# Properties predicted by machine learning for materials that may not exist

## glassy Zn$_{0.84}$Pb$_{0.12}$W$_{0.04}$O$_{1.08}$
ML-r2SCAN+rVV10 results
remark: a learned potential made the glass
density ρ: 6.27 g/cm3